## Ag$_3$Al$_8$Cu$_{12}$Fe$_2$Ga$_{15}$ in #216
ML-r2SCAN meta-GGA results
ε″ (interband, 2 eV): 28.3

## BiPt$_2$S$_3$ in #164
ML-r²SCAN+rVV10 results
ε″ (interband, 2 eV): 13.0

## NbP$_3$Ta$_3$ in #176
ML-r2SCAN meta-GGA results
ε″ (interband, 2 eV): 24.0

## TiAgP in Pnma
ML-r2SCAN meta-GGA results
ε″ (interband, 2 eV): 17.1

## Li2PuW2 in P-3m1
ML-r2SCAN meta-GGA results
ε″ (interband, 2 eV): 20.5

## AuPt$_5$Se in #123
ML-r2SCAN meta-GGA results
ε″ (interband, 2 eV): 24.6

## La6RuIr2Pd in R3
ML-r2SCAN meta-GGA results
ε″ (interband, 2 eV): 17.0

## LiPd$_4$ in #12
ML-r2SCAN meta-GGA results
ε″ (interband, 2 eV): 17.7

## CeNiMg in P63/m
ML-r2SCAN meta-GGA results
ε″ (interband, 2 eV): 21.0

## Ga$_3$Ge$_2$PdSr$_3$ in #189
ML-r2SCAN meta-GGA results
ε″ (interband, 2 eV): 23.7

## PdSc$_3$Zn$_8$ in #160
ML-r2SCAN meta-GGA results
ε″ (interband, 2 eV): 16.6

## Ag$_2$Ga$_3$Pt$_{12}$Ti$_3$ in #46
ML-r2SCAN meta-GGA results
ε″ (interband, 2 eV): 29.8

## La$_4$W$_5$Zr in #123
ML-r2SCAN meta-GGA results
ε″ (interband, 2 eV): 21.2

## CaNi2B2 in C2/c
ML-r2SCAN meta-GGA results
ε″ (interband, 2 eV): 16.1

## AgMg$_4$O in #12
ML-r2SCAN meta-GGA results
ε″ (interband, 2 eV): 16.8

## Ag2Pt4Rh9 in P-3m1
ML-r2SCAN meta-GGA results
ε″ (interband, 2 eV): 23.1